Within ML-r2SCAN, tetragonal La₂Au₄AlGa₃ (P4̄m2) is found to have an E_coh with spin-orbit coupling of 4.21 eV per atom.